Properties predicted by machine learning for real and hypothetical materials

- ZnTa2O6 (P4_2/mnm, tetragonal), hafnium on the tantalum site, growth conditions giving the lowest defect formation energy: ML-r²SCAN with HSE06 band edges (remark: further charges may be stable) formation energy with Fermi level in mid gap 0.04 eV
- BeGeAsP (Cc, monoclinic), aluminum on the germanium site: an ML model of the study of a defect (r²SCAN, against HSE06's band edges) (remark: further charges may be stable) defect's formation energy in mid-gap, under the growth that favours it 0.04 eV